## Ta$_{6}$TiAuC$_{4}$ (space group #36)
ML-r²SCAN results
real part of the dielectric function at 633 nm: 1.1

## HfTa$_{2}$Sn$_{3}$ (space group #69)
ML-r²SCAN results
energy of cohesion: 5.44 eV/atom

## Pt2ZnGe (space group P-3m1)
ML-r²SCAN results
universal anisotropy index (5G_V/G$_{R}$ + K$_{V}$/K$_{R}$ − 6): 1.84

## Sr2MgMoO6 (space group I4/m), at 300 K
ML-r²SCAN results
isochoric heat capacity Cv: 2.66 MJ/(m³ K)